{"compound": "CZr3O8", "space_group": "I-42m", "system": "point defect N_O, in the growth limit that most favours this defect", "method": "ML-r²SCAN with HSE06 band edges", "remark": "further charges may be stable", "formation energy (E_F = E_g/2) [eV]": 2.5}
{"compound": "ordered AlAs0.5P0.5", "space_group": "P-4m2", "system": "point defect Ge_P, in the growth limit that most favours this defect", "method": "ML-r²SCAN with HSE06 band edges", "remark": "further charges may be stable", "formation energy (E_F = E_g/2) [eV]": 1.0}
{"compound": "BaYAgSe3", "space_group": "Cmcm", "system": "point defect Lu_Y, in the growth limit that most favours this defect", "method": "ML-r²SCAN+rVV10 with HSE06 band edges", "remark": "further charges may be stable", "formation energy (E_F = E_g/2) [eV]": 0.1}
{"compound": "bismuth orthotantalate", "space_group": "P-1", "system": "point defect Cu_i", "method": "an ML model of the study of a defect (r²SCAN, against HSE06's band edges)", "remark": "further charges may be stable", "defect formation energy for a midgap Fermi level, minimized over the allowed atomic chemical potentials [eV]": 1.4}
{"compound": "BaCa(CO3)2", "space_group": "P21/m", "system": "interstitial H, in the growth that favours it most", "method": "ML-r²SCAN with HSE06 band edges", "remark": "further charges may be stable", "formation energy (E_F = E_g/2) [eV]": 1.9}
{"compound": "ordered ZnTe0.5Se0.5", "space_group": "P3m1", "system": "point defect Te_i, in the growth limit that most favours this defect", "method": "ML-r²SCAN+rVV10 with HSE06 band edges", "remark": "further charges may be stable", "formation energy (E_F = E_g/2) [eV]": 2.5}
{"compound": "zinc silicon diarsenide", "space_group": "I-42d", "system": "point defect Al_Zn, in the growth limit that most favours this defect", "method": "ML-r²SCAN with HSE06 band edges", "remark": "further charges may be stable", "formation energy (E_F = E_g/2) [eV]": 0.5}
{"compound": "Ac2W2S9", "space_group": "P-1", "system": "point defect Nb_W, in the growth limit that most favours this defect", "method": "ML-r²SCAN with HSE06 band edges", "remark": "further charges may be stable", "formation energy (E_F = E_g/2) [eV]": 0.4}
{"compound": "NaInSb4", "space_group": "Pnma", "system": "point defect S_i", "method": "an ML model of the study of a defect (r²SCAN+rVV10, against HSE06's band edges)", "remark": "further charges may be stable", "defect formation energy for a midgap Fermi level, minimized over the allowed atomic chemical potentials [eV]": 1.4}
{"compound": "ordered Mg0.75Zn0.25S", "space_group": "P-43m", "system": "point defect As_S, in the growth limit that most favours this defect", "method": "ML-r²SCAN with HSE06 band edges", "remark": "further charges may be stable", "formation energy (E_F = E_g/2) [eV]": 1.7}
{"compound": "Sc11Nb3O24", "space_group": "P1", "system": "Mn on Sc's site", "method": "an ML model of the study of a defect (r²SCAN, against HSE06's band edges)", "remark": "further charges may be stable", "defect formation energy for a midgap Fermi level, minimized over the allowed atomic chemical potentials [eV]": 0.3}
{"compound": "Sc11Al15Ga6O48", "space_group": "P2_1", "system": "point defect H_i, in the growth limit that most favours this defect", "method": "ML-r²SCAN with HSE06 band edges", "remark": "further charges may be stable", "formation energy (E_F = E_g/2) [eV]": 1.0}
{"compound": "ordered Cd0.2Zn0.8O", "space_group": "I-4m2", "system": "point defect In_Cd, in the growth limit that most favours this defect", "method": "ML-r²SCAN with HSE06 band edges", "remark": "further charges may be stable", "formation energy (E_F = E_g/2) [eV]": -1.0}
{"compound": "NiGaCr4S8", "space_group": "F-43m", "system": "point defect Ni_Ga, in the growth limit that most favours this defect", "method": "ML-r²SCAN+rVV10 with HSE06 band edges", "remark": "further charges may be stable", "formation energy (E_F = E_g/2) [eV]": 0.3}
{"compound": "CaMgB12", "space_group": "P4/mmm", "system": "point defect N_B, in the growth limit that most favours this defect", "method": "ML-r²SCAN with HSE06 band edges", "remark": "further charges may be stable", "formation energy (E_F = E_g/2) [eV]": 3.2}
{"compound": "LiPb2PaS5", "space_group": "Cmm2", "system": "point defect Li_i, in the growth limit that most favours this defect", "method": "ML-r²SCAN+rVV10 with HSE06 band edges", "remark": "further charges may be stable", "formation energy (E_F = E_g/2) [eV]": 0.3}
{"compound": "Al4SnPo3Sb8Se7", "space_group": "Imm2", "system": "interstitial Cu", "method": "an ML model of the study of a defect (r²SCAN+rVV10, against HSE06's band edges)", "remark": "further charges may be stable", "defect formation energy for a midgap Fermi level, minimized over the allowed atomic chemical potentials [eV]": 0.7}
{"compound": "Rb2CdBr4", "space_group": "I4/mmm", "system": "point defect v_Br, in the growth limit that most favours this defect", "method": "ML-r²SCAN+rVV10 with HSE06 band edges", "remark": "further charges may be stable", "formation energy (E_F = E_g/2) [eV]": 0.0}
{"compound": "Al2Mo3O12", "space_group": "Pbcn", "system": "S on O's site, in the growth that favours it most", "method": "ML-r²SCAN with HSE06 band edges", "remark": "further charges may be stable", "formation energy (E_F = E_g/2) [eV]": 2.1}
{"compound": "MgAs4", "space_group": "P4_12_12", "system": "point defect Po_As, in the growth limit that most favours this defect", "method": "ML-r²SCAN with HSE06 band edges", "remark": "further charges may be stable", "formation energy (E_F = E_g/2) [eV]": 1.1}
{"compound": "Sr2AlGeAs", "space_group": "P21/m", "system": "As on Ge's site, in the growth that favours it most", "method": "ML-r²SCAN+rVV10 with HSE06 band edges", "remark": "further charges may be stable", "formation energy (E_F = E_g/2) [eV]": 0.4}
{"compound": "palladium diphosphide", "space_group": "C2/c", "system": "point defect Ge_i, in the growth limit that most favours this defect", "method": "ML-r²SCAN with HSE06 band edges", "remark": "further charges may be stable", "formation energy (E_F = E_g/2) [eV]": 2.9}
{"compound": "Cu2BeSiTe4", "space_group": "Pmn2_1", "system": "point defect Cl_i", "method": "an ML model of the study of a defect (r²SCAN+rVV10, against HSE06's band edges)", "remark": "further charges may be stable", "defect formation energy for a midgap Fermi level, minimized over the allowed atomic chemical potentials [eV]": 2.7}
{"compound": "Sc2TeS2", "space_group": "Immm", "system": "point defect H_i", "method": "an ML model of the study of a defect (r²SCAN+rVV10, against HSE06's band edges)", "remark": "further charges may be stable", "defect formation energy for a midgap Fermi level, minimized over the allowed atomic chemical potentials [eV]": 1.2}
{"compound": "La2Ti2SiO9", "space_group": "C2/m", "system": "W on Ti's site, in the growth that favours it most", "method": "ML-r²SCAN with HSE06 band edges", "remark": "further charges may be stable", "formation energy (E_F = E_g/2) [eV]": -2.0}
{"compound": "calcium orthosilicate", "space_group": "P2_1/c", "system": "point defect Al_Si, in the growth limit that most favours this defect", "method": "ML-r²SCAN with HSE06 band edges", "remark": "further charges may be stable", "formation energy (E_F = E_g/2) [eV]": -0.5}
{"compound": "Sb2TeSe2", "space_group": "R3m", "system": "point defect N_Te, in the growth limit that most favours this defect", "method": "ML-r²SCAN+rVV10 with HSE06 band edges", "remark": "further charges may be stable", "formation energy (E_F = E_g/2) [eV]": 2.5}
{"compound": "BiPaO4", "space_group": "C2/c", "system": "point defect O_i, in the growth limit that most favours this defect", "method": "ML-r²SCAN with HSE06 band edges", "remark": "further charges may be stable", "formation energy (E_F = E_g/2) [eV]": 1.3}
{"compound": "BaMg2Bi2", "space_group": "P-3m1", "system": "point defect K_Ba, in the growth limit that most favours this defect", "method": "ML-r²SCAN+rVV10 with HSE06 band edges", "remark": "further charges may be stable", "formation energy (E_F = E_g/2) [eV]": -0.2}
{"compound": "AgCu2PS4", "space_group": "Pmn2_1", "system": "point defect N_S, in the growth limit that most favours this defect", "method": "ML-r²SCAN with HSE06 band edges", "remark": "further charges may be stable", "formation energy (E_F = E_g/2) [eV]": 1.5}
{"compound": "Ag2MgSiTe4", "space_group": "I-42m", "system": "point defect Al_Si", "method": "an ML model of the study of a defect (r²SCAN+rVV10, against HSE06's band edges)", "remark": "further charges may be stable", "defect formation energy for a midgap Fermi level, minimized over the allowed atomic chemical potentials [eV]": 0.0}
{"compound": "ordered Sr3HfMg0.5Zn0.5O6", "space_group": "P-1", "system": "point defect O_i, in the growth limit that most favours this defect", "method": "ML-r²SCAN with HSE06 band edges", "remark": "further charges may be stable", "formation energy (E_F = E_g/2) [eV]": 1.0}